Estimates, from a fitted model

# ML-estimated refraction index; ML-estimated atomic volume Ω [Å^3]; ML-estimated high-frequency permittivity; ML-estimated thermal conductivity [W m⁻¹ K⁻¹]; ML-estimated rigidity modulus [gigapascals]
SnCl4 1.7 31.7 2.90 1.25 4.6
RbBC2F8 1.3 14.69 1.77 1.22 4.7
CaZrPt2O7 2.4 11.81 5.8 5.7 75
orthorhombic Ga2Se2O (Cmc21, orthorhombic) 2.3 22.2 5.1 1.99 21
Tl2PdBr6 2.6 30.2 6.4 0.60 7.3
Ca3Sr2Zn6Cu4As10 3.7 20.3 12.3 1.84 35
Gd2Pd2Se7 3.8 22.7 13.1 2.20 26
Sr3As4O13 1.7 14.19 2.94 3.01 38
Zn2H8S3Br2O12 1.6 11.78 2.71 1.14 16
NaSbS3 2.4 24.6 5.5 1.23 11
Eu3B5O12 1.8 10.41 3.39 8.0 75
H2O4SeZn 1.8 11.17 3.13 1.43 20
RbZnCl3 1.6 28.2 2.62 0.72 7.9
InSe0.99S0.01 2.9 28.6 7.4 6.6 15
Ca0.35Cu0.33Eu0.192Ba0.128F2 1.5 13.46 2.32 1.90 32
CuH4Pb2Br2O4 2.0 15.49 3.86 1.35 13
HNa0.7K0.3SO4 1.5 12.43 2.21 1.30 15
Cs1.9Li0.1Mg2Cr3O12 (P213) 1.8 16.59 3.32 1.88 21
SrMnSiO4 1.7 13.37 2.97 2.17 47
LaP2H10C6N3O11 1.6 10.77 2.56 2.30 11
Mn6Nb2O11 2.2 11.61 4.75 2.59 55
LaCsO2 1.9 21.2 3.76 1.94 34
Na2SrV2CoSe8 2.8 24.7 6.9 0.71 12
Zn0.69Cd0.31S 2.3 21.3 5.1 5.2 27